Task: estimate the ML-r2SCAN result for pyrochlore Ca$_2$O$_7$Ru$_2$.
Answer: estimated E$_g$ 0.27 eV

Q: What does ML-r2SCAN give for a (0001) slab of terbium diantimonide in P6$_3$22?
A: The surface energy γ is 0.71 J/m2.